dibismuth trimolybdenum dodecaoxide (P2$_1$/c, monoclinic), Sn on the Bi site, in the growth limit that most favours this defect by ML-r2SCAN with HSE06 band edges (remark: further charges may be stable) -> defect formation energy of the -1 charge state for E$_F$ at the valence band edge 3.76 eV
AlSiO$_3$ (P$\bar{3}$1m, trigonal), N on the O site, in the growth limit that most favours this defect by ML-r2SCAN with HSE06 band edges (remark: further charges may be stable) -> defect formation energy of the +1 charge state for E$_F$ at the valence band edge 2.60 eV